Learned estimates of DFT results for real and hypothetical materials (not first-principles results).

Calculations on CaSrZn<sub>2</sub>O<sub>2</sub>Te<sub>2</sub> (P3m1, trigonal) with ML-r²SCAN yield a maximum longitudinal piezoelectric coefficient d<sub>33</sub>* of 7.7 pC/N.

With ML-r2SCAN+rVV10, we obtain for GeSiSe4 (I222) a minimum lattice thermal conductivity κ<sub>min</sub> of 0.365 W m⁻¹ K⁻¹.

With ML-r2SCAN+rVV10, we obtain for B2 PrCd(100)/orthorhombic Cu<sub>3</sub>Ge(001) a work function difference (PrCd minus Cu<sub>3</sub>Ge) of -1.86 eV.

Calculations on the Ni(001)–OsB<sub>2</sub>(110) interface with ML-r2SCAN+rVV10 yield an interface distance d<sub>int</sub> of 1.59 Å.

Calculations on Sr<sub>2</sub>Sn (331) (Fm-3m, cubic) with ML-r²SCAN yield an energy of occupied surface states above the valence band maximum of 0.194 eV.

Calculations on Mn<sub>3</sub>Mo<sub>3</sub>Sn<sub>2</sub>O<sub>16</sub> (Cm, monoclinic) with ML-r2SCAN+U yield a normalized volume derivative of the magnetic moment, (V/M)(dM/dV) of 0.11.

With ML-r²SCAN, we obtain for Ca<sub>8</sub>Zn<sub>2</sub>Si (Imm2, orthorhombic) a R at λ = 650 nm of 56.5 %.

With ML-r²SCAN, we obtain for La3Si7Zn2 (R-3m) a stiffness coefficient c<sub>33</sub> of 148 GPa.

With ML-r²SCAN, we obtain for HfFe<sub>14</sub>Ga (Cmmm, orthorhombic) an ω<sub>p</sub>,max of 4.28 eV.

Calculations on HgBi<sub>4</sub>As<sub>4</sub>Se (Cm, monoclinic) with ML-r²SCAN yield a Young's modulus E of 50 GPa.

Calculations on Mg<sub>2</sub>Pd<sub>7</sub> (Cmcm, orthorhombic) with ML-r²SCAN yield an ω<sub>p</sub>,max of 4.35 eV.

Calculations on Rb<sub>2</sub>KCoF<sub>6</sub> (Immm, orthorhombic) with ML-r2SCAN+U yield an isochoric specific heat capacity (298 K) of 0.580 kJ/(kg K).